Q: What does ML-r2SCAN+rVV10 give for Rb$_{6}$Ba$_{4}$B$_{2}$H$_{2}$O$_{11}$ (P2$_{1}$/m)?
A: The bulk modulus B is 44.9 GPa.

Task: estimate the ML-HSE06 result for LaMg$_{5}$Sb$_{9}$Se$_{9}$S$_{11}$ (P1).
Answer: estimated VBM–CBM gap 1.91 eV